# Values estimated by a neural network for known or invented materials (not simulated directly)

Formula; Space group; System; Method; Remark; Result
YPd2Au6; C2/m; -; ML-r²SCAN; -; Fermi-surface rms average of vF 7.43 ×10⁵ m/s
Er3Zn7Ga4; C2/m; -; ML-r²SCAN; -; optical reflectivity R at 650 nm 60.1 %
Ti5MoTe5; I-42m; -; ML-r²SCAN; -; ε2 at 5 eV excluding the intraband (Drude) term 9.0
LaF3; Cmcm; -; ML-r²SCAN; -; vibrational Helmholtz energy A_vib at 298 K 4 meV/atom
Hf2WS3Cl4O2; Iba2; at 300 K; ML-r2SCAN+rVV10; -; lattice thermal conductivity along the c axis 0.71 W m-1 K-1
hexagonal YGa2(10-11) on an orthorhombic W2C(111) substrate, lattice match 3; -; -; ML-r2SCAN+rVV10; -; ΔΦ (YGa2 relative to W2C) -0.18 eV
Y2V2O7; P-1; -; ML-r2SCAN+U; -; vibrational Helmholtz energy A_vib at 200 K 56.5 meV/atom
BaLa2O4; Fd-3m; N incorporated on the O sublattice (N_O), in the growth that favours it most; ML-r2SCAN with HSE06 band edges; further charges may be stable; ΔEf(q = +2) with the Fermi energy at the VBM -0.91 eV